Output of a DFT surrogate for materials that may not exist (not simulated directly).

crystal, functional, remark, result
"interface of GaAs1−xSbx (x = 0.5) with In0.8125Ga0.1875As0.25P0.75, pseudomorphic on AlAs(001)", ML-HSE06+SOC, this method failed a lab check, valence-band offset (GaAs0.5Sb0.5 minus In0.8125Ga0.1875As0.25P0.75) 0.78 eV
Si0.9375Ge0.0625/MgS on InP(001), ML-HSE06+SOC, this method failed a lab check, valence-band offset (Si0.9375Ge0.0625 minus MgS) 2.20 eV
In0.4375Al0.5625As/Si0.46875Ge0.40625Sn0.125 on InP(110), ML-HSE06+SOC, this method failed a lab check, valence-band offset (In0.4375Al0.5625As minus Si0.46875Ge0.40625Sn0.125) -0.72 eV
"interface of InxAl1−xAs (x = 0.75) with ZnS1−xTex (x = 0.625), pseudomorphic on AlP0.125Sb0.875(110)", ML-HSE06+SOC, this method failed a lab check, valence-band offset (In0.75Al0.25As minus ZnS0.375Te0.625) 0.17 eV
"interface of AlAs1−xPx (x = 0.125) with In0.375Al0.625P0.75Sb0.25, pseudomorphic on Al0.9375Ga0.0625P0.75Sb0.25(110)", ML-HSE06+SOC, this method failed a lab check, valence-band offset (AlAs0.875P0.125 minus In0.375Al0.625P0.75Sb0.25) -0.61 eV
"interface of AlxGa1−xP (x = 0.0625) with ZnS1−xSex (x = 0.5625), pseudomorphic on GaAs(001)", ML-HSE06+SOC, this method failed a lab check, valence-band offset (Al0.0625Ga0.9375P minus ZnS0.4375Se0.5625) 0.70 eV
"interface of Si0.25Ge0.71875Sn0.03125 with Si1−xGex (x = 0.3125), pseudomorphic on GaAs(110)", ML-HSE06+SOC, this method failed a lab check, valence-band offset (Si0.25Ge0.71875Sn0.03125 minus Si0.6875Ge0.3125) 0.28 eV
"interface of AlAs1−xPx (x = 0.4375) with InxGa1−xP (x = 0.1875), pseudomorphic on GaAs(110)", ML-HSE06+SOC, this method failed a lab check, valence-band offset (AlAs0.5625P0.4375 minus In0.1875Ga0.8125P) -0.32 eV
"interface of InP with CdxMg1−xS (x = 0.6875), pseudomorphic on InP(001)", ML-HSE06+SOC, this method failed a lab check, valence-band offset (InP minus Cd0.6875Mg0.3125S) 1.11 eV
"interface of GaSb with MgS1−xTex (x = 0.625), pseudomorphic on CdTe(001)", ML-HSE06+SOC, this method failed a lab check, valence-band offset (GaSb minus MgS0.375Te0.625) 1.52 eV
"interface of AlAs1−xSbx (x = 0.1875) with MgSe, pseudomorphic on In0.75Al0.25P(110)", ML-HSE06+SOC, this method failed a lab check, valence-band offset (AlAs0.8125Sb0.1875 minus MgSe) 1.85 eV
In0.1875Al0.8125P/Al0.8125Ga0.1875As0.5P0.5 on Al0.3125Ga0.6875P(001), ML-HSE06+SOC, this method failed a lab check, valence-band offset (In0.1875Al0.8125P minus Al0.8125Ga0.1875As0.5P0.5) -0.30 eV
GaAs0.3125Sb0.6875/Hg0.125Mg0.375Cd0.5Se0.5625Te0.4375 on InP(001), ML-HSE06+SOC, this method failed a lab check, valence-band offset (GaAs0.3125Sb0.6875 minus Hg0.125Mg0.375Cd0.5Se0.5625Te0.4375) 0.93 eV
"interface of AlxGa1−xSb (x = 0.3125) with InAs1−xSbx (x = 0.5), pseudomorphic on InAs0.6875P0.3125(001)", ML-HSE06+SOC, this method failed a lab check, valence-band offset (Al0.3125Ga0.6875Sb minus InAs0.5Sb0.5) -0.01 eV
Si0.75Ge0.25/In0.375Al0.625As0.6875P0.3125 on Si(001), ML-HSE06+SOC, this method failed a lab check, valence-band offset (Si0.75Ge0.25 minus In0.375Al0.625As0.6875P0.3125) 0.09 eV
"interface of Ge with In0.375Al0.0625Ga0.5625P, pseudomorphic on GaAs(110)", ML-HSE06+SOC, this method failed a lab check, valence-band offset (Ge minus In0.375Al0.0625Ga0.5625P) 1.03 eV